# Predictions of a model fitted to DFT for real and hypothetical materials

Within ML-HSE06, Na5Sr14In8Sb7O46 (#225) is found to have a predicted band gap of 3.3 eV. Within ML-HSE06, Hf2ZrMn4Ga14NiAs4 (#59) is found to have a predicted band gap of 0.0 eV.